| compound | theory | remark | static relative permittivity |
|---|---|---|---|
| amorphous W14Al9Se77 | ML-r2SCAN meta-GGA | a learned potential made the glass | 10 |
| amorphous SiWCaON (28.1 at.% Si, 5.6 at.% W, 1.4 at.% Ca, 46.1 at.% O and 18.8 at.% N) | ML-r2SCAN meta-GGA | a learned potential made the glass | 6.6 |
| amorphous tantalum titanium oxide (Ti/(Ta+Ti) = 0.34) | ML-r2SCAN meta-GGA | a learned potential made the glass | 22 |
| amorphous Sb-Te-Se-Ti (31 at.% Te, 25 at.% Se and 10 at.% Ti, balance Sb) | ML-r2SCAN meta-GGA | a learned potential made the glass | 36 |
| amorphous zirconium tungsten yttrium tantalum oxide (W/(Zr+W+Y+Ta) = 0.24, Y/(Zr+W+Y+Ta) = 0.1, Ta/(Zr+W+Y+Ta) = 0.09) | ML-r2SCAN meta-GGA | a learned potential made the glass | 19 |
| amorphous Si:H (25 at.% H, density 2.146 g/cm³) | ML-r2SCAN meta-GGA | a learned potential made the glass | 13 |
| amorphous Sb47Nb17S36 | ML-r2SCAN meta-GGA | a learned potential made the glass | 29 |
| amorphous HfTiON (27.7 at.% Hf, 7.8 at.% Ti, 51.6 at.% O and 12.9 at.% N) | ML-r2SCAN meta-GGA | a learned potential made the glass | 24 |
| amorphous bismuth tantalum silicon oxide (Ta/(Bi+Ta+Si) = 0.14, Si/(Bi+Ta+Si) = 0.11) | ML-r2SCAN meta-GGA | a learned potential made the glass | 25 |
| amorphous zinc hafnium oxide (Hf/(Zn+Hf) = 0.39) | ML-r2SCAN meta-GGA | a learned potential made the glass | 16 |
| amorphous boron magnesium silicon titanium oxide (Mg/(B+Mg+Si+Ti) = 0.27, Si/(B+Mg+Si+Ti) = 0.12, Ti/(B+Mg+Si+Ti) = 0.04) | ML-r2SCAN meta-GGA | a learned potential made the glass | 5.7 |
| amorphous Ti65Nb16Sc14Ge5 oxide | ML-r2SCAN meta-GGA | a learned potential made the glass | 27 |